# ML estimates for real and hypothetical materials

ML-DFT-r2SCAN run on Y₁₆Ti₁₂Al₃₆AgAu₃ (R3m) finished: reflectance at a wavelength of 550 nm = 54.4 %
ML-DFT-r2SCAN run on BiTiSe₂ (P2/c) finished: reflectance at a wavelength of 550 nm = 43.9 %
ML-DFT-r2SCAN run on YRu₃Si₇ (R3̄c) finished: reflectance at a wavelength of 550 nm = 44.3 %
ML-DFT-r2SCAN run on CaMn₆Al₂V₆Sn (P4/mmm) finished: reflectance at a wavelength of 550 nm = 49.7 %
ML-DFT-r2SCAN run on Si₈PdB₂ (C2/m) finished: reflectance at a wavelength of 550 nm = 46.2 %
ML-DFT-r2SCAN run on BaSrZnSi (F-43m) finished: reflectance at a wavelength of 550 nm = 54.0 %
ML-DFT-r2SCAN run on ScSeIr₂ (P4/mmm) finished: reflectance at a wavelength of 550 nm = 53.1 %
ML-DFT-r2SCAN run on Nb₂Pd₉Au (P4/mmm) finished: reflectance at a wavelength of 550 nm = 64.3 %
ML-DFT-r2SCAN run on Zr3Ga3Sb2O2 (C2) finished: reflectance at a wavelength of 550 nm = 50.7 %
ML-DFT-r2SCAN run on Th2Co7 (R-3m) finished: reflectance at a wavelength of 550 nm = 58.7 %
ML-r2SCAN+rVV10 run on BSnSe2 (C2/m) finished: reflectance at a wavelength of 550 nm = 38.2 %
ML-DFT-r2SCAN run on Y₁₂Zn₁₂Ga₇Si (P4/mmm) finished: reflectance at a wavelength of 550 nm = 55.4 %